ScPdSb(100) (F4̄3m) grown on RbLaSe₂(112̄0) (R3̄m)
functional: ML-r2SCAN+rVV10 with HSE06 band edges
ΔEv (ScPdSb relative to RbLaSe₂): 2.4 eV

Ge(110) (Fd3̄m) grown on WSe₂(0001) (P6₃/mmc), coincidence cell 2
functional: ML-r2SCAN+rVV10 with HSE06 band edges
ΔEv (Ge relative to WSe₂): 0.5 eV

Pm-3m Sr3BiN(110) on Fm-3m NiO(100)
functional: ML-r2SCAN+rVV10 with HSE06 band edges
ΔEv (Sr₃BiN relative to NiO): 2.7 eV

Ca₃BiN(100) (Pm3̄m) grown on WSe₂(0001) (P6₃/mmc)
functional: ML-r2SCAN+rVV10 with HSE06 band edges
ΔEv (Ca₃BiN relative to WSe₂): 1.5 eV

As₂Te₃(100) (C2/m) grown on Ga₂O₃(100) (C2/m), coincidence cell 2
functional: ML-r2SCAN+rVV10 with HSE06 band edges
ΔEv (As₂Te₃ relative to Ga₂O₃): 3.0 eV

ZnF₂(100) (P4₂/mnm) grown on NiFe₂O₄(100) (Imma) [spinel (110)]
functional: ML-r2SCAN+rVV10 with HSE06 band edges
ΔEv (ZnF₂ relative to NiFe₂O₄): -3.0 eV

MgO₂H₂(0001) (P3̄m1) grown on SnO₂(100) (P4₂/mnm)
functional: ML-r2SCAN+rVV10 with HSE06 band edges
ΔEv (MgO₂H₂ relative to SnO₂): 2.5 eV

Ba₃In₂O₆(001) (I4/mmm) grown on KZnF₃(100) (Pm3̄m)
functional: ML-r2SCAN+rVV10 with HSE06 band edges
ΔEv (Ba₃In₂O₆ relative to KZnF₃): 2.2 eV

Pnma LaInO3(100) on I-42d CuInSe2(110)
functional: ML-r2SCAN+rVV10 with HSE06 band edges
ΔEv (LaInO₃ relative to CuInSe₂): -2.2 eV

Cs₂HgO₂(001) (I4/mmm) grown on YAlO₃(110) (Pnma)
functional: ML-r2SCAN+rVV10 with HSE06 band edges
ΔEv (Cs₂HgO₂ relative to YAlO₃): 1.7 eV

Fm-3m CdF2(110) on I-4 ZnGa2S4(100)
functional: ML-r2SCAN+rVV10 with HSE06 band edges
ΔEv (CdF₂ relative to ZnGa₂S₄): -1.0 eV

C(111) (Fd3̄m) grown on Sr₂Ge(100) (Pnma)
functional: ML-r2SCAN+rVV10 with HSE06 band edges
ΔEv (C relative to Sr₂Ge): -1.2 eV

Bi₂Se₃O₁₀(111̄) (C2/c) grown on SrHBr(001) (P4/nmm)
functional: ML-r2SCAN+rVV10 with HSE06 band edges
ΔEv (Bi₂Se₃O₁₀ relative to SrHBr): -1.3 eV

LuNbO₄(010) (C2/c) grown on LaAlO₃(100) (Pm3̄m), coincidence cell 3
functional: ML-r2SCAN+rVV10 with HSE06 band edges
ΔEv (LuNbO₄ relative to LaAlO₃): -1.1 eV

YScO₃(100) (Pnma) grown on BaO(100) (Fm3̄m)
functional: ML-r2SCAN+rVV10 with HSE06 band edges
ΔEv (YScO₃ relative to BaO): -1.3 eV

InP(110) (F4̄3m) grown on GdGaO₃(100) (Pnma)
functional: ML-r2SCAN+rVV10 with HSE06 band edges
remark: 4f levels left out
ΔEv (InP relative to GdGaO₃): 2.8 eV

SnS₂(0001) (P3̄m1) grown on BaAu₂P₄(011) (Fddd)
functional: ML-r2SCAN+rVV10 with HSE06 band edges
ΔEv (SnS₂ relative to BaAu₂P₄): -1.8 eV

R-3m CaCN2(11-20) on P21/c Ba3As14(010)
functional: ML-r2SCAN+rVV10 with HSE06 band edges
ΔEv (CaCN₂ relative to Ba₃As₁₄): -0.8 eV

BaBr₂(100) (Pnma) grown on MgO(100) (Fm3̄m)
functional: ML-r2SCAN+rVV10 with HSE06 band edges
ΔEv (BaBr₂ relative to MgO): -1.7 eV

Cu₂CdGeTe₄(001) (I4̄2m) grown on RbLuSe₂(112̄0) (R3̄m), coincidence cell 2
functional: ML-r2SCAN+rVV10 with HSE06 band edges
ΔEv (Cu₂CdGeTe₄ relative to RbLuSe₂): 0.8 eV

SrZnF₄(112) (I4₁/a) grown on Ba₂ZrO₄(110) (I4/mmm)
functional: ML-r2SCAN+rVV10 with HSE06 band edges
ΔEv (SrZnF₄ relative to Ba₂ZrO₄): -3.2 eV

Fm-3m SrO(100) on Pnnm RuAs2(001)
functional: ML-r2SCAN+rVV10 with HSE06 band edges
ΔEv (SrO relative to RuAs₂): -2.3 eV

MoSe₂(0001) (P6₃/mmc) grown on ZnS(101̄0) (P6₃mc) [4H polytype]
functional: ML-r2SCAN+rVV10 with HSE06 band edges
ΔEv (MoSe₂ relative to ZnS): 1.0 eV

TaON(100) (P2₁/c) grown on CdS(112̄0) (P6₃mc)
functional: ML-r2SCAN+rVV10 with HSE06 band edges
ΔEv (TaON relative to CdS): -0.8 eV